Properties predicted by machine learning (not first-principles results):

- Li5BiO (P21/c): ML-r2SCAN vibrational free energy at 200 K 39.2 meV atom⁻¹
- LuScO3 (R-3c): ML-r2SCAN vibrational free energy at 200 K 49.7 meV atom⁻¹
- YMgMoO6F (P4mm): ML-r2SCAN+U vibrational free energy at 200 K 56.6 meV atom⁻¹
- K2NaBP2 (C2/m): ML-r2SCAN+rVV10 vibrational free energy at 200 K 17.1 meV atom⁻¹
- MnSn8Ge7F48 (Fmmm): ML-r2SCAN vibrational free energy at 200 K 26.0 meV atom⁻¹
- TiCoGe (P21/c): ML-r2SCAN vibrational free energy at 200 K 22.5 meV atom⁻¹
- ScPd8In2 (C2/m): ML-r2SCAN vibrational free energy at 200 K -4.4 meV atom⁻¹
- Hg2YOsGe6 (P21/c): ML-r2SCAN vibrational free energy at 200 K -8.1 meV atom⁻¹
- Ca10Al6Si13N30 (P-1): ML-r2SCAN vibrational free energy at 200 K 86.9 meV atom⁻¹
- SrBaMgSbP (Cmc21): ML-r2SCAN+rVV10 vibrational free energy at 200 K -2.4 meV atom⁻¹
- BaMnPtO6 (P312): ML-r2SCAN vibrational free energy at 200 K 53.6 meV atom⁻¹
- Ag2HgSiS2Se2 (C2): ML-r2SCAN+rVV10 vibrational free energy at 200 K -4.7 meV atom⁻¹
- Nb2Se (P4/nmm): ML-r2SCAN+rVV10 vibrational free energy at 200 K 10.6 meV atom⁻¹
- Zn4GeSe5 (I4): ML-r2SCAN+rVV10 vibrational free energy at 200 K -3.8 meV atom⁻¹
- Ca2AlNbO6 (Fm-3m): ML-r2SCAN vibrational free energy at 200 K 58.2 meV atom⁻¹
- Ca2LaRuO6 (P21/c): ML-r2SCAN vibrational free energy at 200 K 45.2 meV atom⁻¹